* ScNbO₄(001) slab (space group #12): ML-r2SCAN ionization potential 7.05 eV
* AuErCdSe3 (space group Cmcm), (010) surface: ML-r2SCAN+rVV10 (remark: 4f levels left out) ionization potential 5.52 eV
* Cs₈BaTi₂O₉(001) slab (space group #2): ML-r2SCAN ionization potential 2.29 eV
* MgInGaSe₄(110) slab (space group #91): ML-r2SCAN+rVV10 ionization potential 5.87 eV